Values estimated by a neural network

According to ML-r2SCAN, quasi-harmonic to first order, PaPtC2 [P4/nmm] has a mean linear thermal expansion coefficient at 300 K from r2SCAN of 8 ppm/°C.

According to ML-r²SCAN, Be12Zn9Ni8Ge3 [Fd-3m] has a mean linear CTE at 300 K of 14 ppm/°C.

According to ML-r2SCAN, quasi-harmonic to first order, Y4Hf2Mg5Al3Zn6 [P-6m2] has a mean linear thermal expansion coefficient at 300 K from r2SCAN of 14 ppm/°C.

According to ML-r²SCAN, MoSi [Cmcm] has a mean linear CTE at 300 K of 7 ppm/°C.